Zr10Si3P3 [P-62m, #189] was studied in ML-r²SCAN, where its predicted VBM–CBM gap equals 0.00 eV.
Within ML-r²SCAN, RbSnP2S7 [C2, #5] is found to have a shear modulus G of 8.1 GPa.
Ta and Si on each other's sites in Ta6Si7 [R-3m] (charge: 0) was studied in ML-r²SCAN, where its total energy change on exchanging the positions of two nearby atoms equals 2.81 eV.
the Ti10NbV17Se48 (001) surface [C2/m, #12] was studied in ML-RPBE, where its ΔE_S (RPBE) equals -0.54 eV.